Estimated by a model fitted to DFT

{"compound": "ZB gallium arsenide", "system": "Te_{As}–Cl_{As} center", "method": "surrogate HSE06 hybrid DFT", "binding energy (positive if they attract) (Fermi level at mid-gap) [eV]": -0.36}